Machine-learning estimates for real and hypothetical materials.

With ML-r2SCAN+rVV10, we obtain for Hf2RuAs (space group P63/mmc) a bulk modulus of 161 GPa.